| crystal | space group | method | remark | result |
|---|---|---|---|---|
| GaFe4Al8 | I4/mmm | ML-r²SCAN, quasi-harmonic to first order | - | r2SCAN-calculated average linear thermal expansivity at T = 300 K 11.8 ppm/K |
| Ba2LaSbO6 | C2/c, #15 | ML-r²SCAN | - | formation enthalpy -2.86 eV per atom |
| melt-quenched amorphous gallium-germanium-arsenic-antimony-sulfur (47 at.% Ga, 17 at.% Ge, 10 at.% As, 17 at.% Sb and 9 at.% S) | - | an ML model of a learned potential | - | mass density 4.93 g/cm3 |
| film of TiCu2Al on α-Ga2O3 (11-20) | - | ML-r²SCAN with HSE06 band edges | this method failed a lab check | ΦBn 0.34 eV |